Estimates, from a fitted model

# ML-estimated polycrystalline bulk modulus [GPa]; ML-estimated Debye temperature [kelvin]
CeS<sub>2</sub>O<sub>8</sub> is 36.0 307
NaEuFe<sub>4</sub>As<sub>4</sub> [P4/mmm] is 56 261
MnGe<sub>2</sub> is 93 390
Bi0.61Sb1.39Te3 is 38.6 165
chromium diarsenide is 121 431
KCaMg<sub>2</sub>F<sub>7</sub> is 69 489
P<sub>0.97</sub>O<sub>0.03</sub> is 21.6 300
Ni2IrO4 is 186 385